ML-estimated surface electron affinity (Mg0.55Sn1.45N2): 3.98 eV